A fitted model's guesses for real and hypothetical materials (not simulated directly):

We ran ML-r²SCAN on amorphous Ge<sub>11</sub>Si<sub>52</sub>S<sub>37</sub> (at.%) (remark: a learned potential made the glass) and found that its static k value is 9.9. We ran ML-r²SCAN on amorphous SiO<sub>2</sub>–B<sub>2</sub>O<sub>3</sub>–MgO–Al<sub>2</sub>O<sub>3</sub> (81.3 mol% SiO<sub>2</sub>, 6 mol% B<sub>2</sub>O<sub>3</sub>, 8.8 mol% MgO, 3.8 mol% Al<sub>2</sub>O<sub>3</sub>) (remark: a learned potential made the glass) and found that its static k value is 4.29.